Estimates, from a fitted model

# ML-estimated highest Γ-point phonon frequency [THz]; ML-estimated bulk modulus [GPa]; ML-estimated T_m [K]; ML-estimated volume per atom [Å^3]; ML-estimated Debye temperature [K]
Dy$_4$Ge$_2$S$_3$O$_7$ is 21, 120, 1805, 15.03, 374
CuYO$_3$ is 20, 140, 1744, 12.40, 479
Ba2LuTaO6 is 25, 160, 2913, 14.76, 422
Li$_3$SeNO$_3$ is 30, 44, 990, 11.46, 421
La$_5$O$_2$NS$_4$ is 16, 80, 1923, 21.9, 287
Co2Ni2Tm is 9.0, 130, 1482, 13.86, 314
Pb$_2$Tl$_2$CsCl$_7$ is 6.0, 18, 690, 31.5, 131
AgNb$_2$Zr$_3$RbO$_{12}$ is 27, 130, 1776, 13.87, 413